Output of a DFT surrogate for materials that may not exist (not simulated directly)

Cr4 Ga1 Ge1 N2 (P-6m2, #187), paired Cr-on-Ga and Ga-on-Cr antisites, charge: 0; ML-DFT (r2SCAN); energy to exchange two nearby atoms 2.00 eV
monolayer ZrS3 on Cu(110); ML-r2SCAN+rVV10; unrelaxed work of separation 1.98 J/m²
Au8 Ca1 Ge1 Sc7 Si7 (C2/m, #12); ML-r2SCAN, quasi-harmonic to first order; mean linear thermal expansion at 300 K by r2SCAN 11.7 10⁻⁶/K
B1 Be1 N1 O1 (Pca21, #29); ML-hybrid DFT (HSE06); formation energy -1.94 eV per atom
Hf1 O6 Sr1 Te1 (P-31c, #163); ML-DFT (r2SCAN); bulk modulus 97 GPa
Fe (110) deposited on Sr-terminated orthorhombic perovskite-type SrZrO3 (101); ML-r2SCAN+rVV10 with HSE06 band edges; electron barrier 1.34 eV
Ni(111) on Zr-ended CaZrO3(010) (orthorhombic perovskite structure); ML-r2SCAN+rVV10 (remark: this method failed a lab check); work of separation 1.64 J/m²
Se12 Sn5 Ti3 (Pm, #6); ML-r2SCAN+rVV10; electron effective mass 1.49 electron masses
1L MoSi2N4 supported on VS2; ML-r2SCAN+rVV10; unrelaxed work of separation 0.32 J/m²
SrHfO3/KTa0.25Sb0.75O3 heterojunction on NaTaO3(001); an ML model of a dielectric-dependent hybrid+SOC (remark: this method failed a lab check); hole barrier from the first layer into the second 0.48 eV
PdSi/BAs (001) contact; ML-DFT (r2SCAN); interface energy 0.77 J/m²
In3Pt on amorphous Al2O3 with 7 O/nm² between them; ML-DFT (r2SCAN) (remark: a learned potential made the glass); unrelaxed work of separation 2.54 J/m²
Cd1 Te2 Zn1 (P-4m2, #115), N_Te defect; ML-hybrid DFT (HSE06) (remark: further charges may be stable); transition level above valence band (+1/0) 0.01 eV
amorphous Si46Au45Sc9 oxide; ML-DFT (r2SCAN) (remark: a learned potential made the glass); formation energy -2.28 eV/atom
cubic ZnSe (110) on a tetragonal Ga2Te5 (101) substrate; ML-r2SCAN+rVV10 (remark: this method failed a lab check); work of separation 0.36 J/m²
HfS2 (hafnium disulphide) (P-3m1, #164), (0001) facet; ML-RPBE; adsorption energy of N by RPBE 2.10 eV
Sc2Si2O7 (scandium disilicate) (Fd-3m, #227), Pd_i defect; an ML model of the study of a defect (r2SCAN, against HSE06's band edges, with one trapped carrier's self-interaction removed) (remark: further charges may be stable); defect's formation energy in mid-gap, under the growth that favours it 7.39 eV
Au3 B1 O4(101) surface (C2, #5), from the bulk band edges; ML-hybrid DFT (HSE06); ionization energy 6.49 eV
Ba3Si3O6(AlO3)2 (P-62m); ML-hybrid DFT (HSE06); electronic permittivity 2.82
Ru2 S3 Se1 (Cm, #8); ML-GW (G0W0 from r2SCAN); estimated band gap 0.93 eV
monolayer WSi2N4 on Pb(111); ML-r2SCAN+rVV10 with HSE06 band edges (remark: this method failed a lab check); electron barrier 0.64 eV
Au3 Ca1 Cd2 (P63/mmc, #194); ML-DFT (r2SCAN); formation energy -0.47 eV per atom
β-Al0.25In0.25Ga1.5O3/β-Al1.5In0.5O3 on β-AlIn0.25Ga0.75O3(001); an ML model of a dielectric-dependent hybrid+SOC (remark: this method failed a lab check); electron barrier from the first layer into the second 0.79 eV
Ag2 Ca2 Ga4 Si1 Zn1 (P3m1, #156); ML-DFT (r2SCAN); plasma frequency 4.67 eV
Y (0001) deposited on TiO2 (100) (rutile type); ML-r2SCAN+rVV10 (remark: this method failed a lab check); work of separation 2.82 J/m²
non-crystalline Nb2O5–SiO2 (57.5 mol% Nb2O5, 42.5 mol% SiO2); ML-r2SCAN+rVV10 (remark: a learned potential made the glass); density 3.61 g/cm³
non-crystalline La2O3–SiO2–Al2O3 (30.8 mol% La2O3, 49.6 mol% SiO2, 19.5 mol% Al2O3); ML-r2SCAN with HSE06's shift (remark: a learned potential made the glass; this method failed a lab check); estimated Tauc gap 6.22 eV
Ag2 Mg2 O6 Se1(001) surface (C2/m, #12); ML-DFT (r2SCAN); surface energy 0.86 J/m²
Fm-3m KCl(100) on P42/mnm FeF2(110); ML-r2SCAN+rVV10 with HSE06 band edges; valence offset (film less substrate) -2.38 eV
amorphous Ge15Si3S54Te28; ML-hybrid DFT (HSE06) (remark: a learned potential made the glass); estimated gap without tail states 2.07 eV
Mo3 Os1(111) surface (Pm-3n, #223); an ML model of the study of adsorption in HSE06+D4 (starting from r2SCAN's structures); adsorption energy of OH by HSE06+D4 -1.73 eV
Pt2GaCrO8 (Cmmm); ML-DFT (r2SCAN) (remark: without LO-TO splitting); highest zone-center phonon 755 cm⁻¹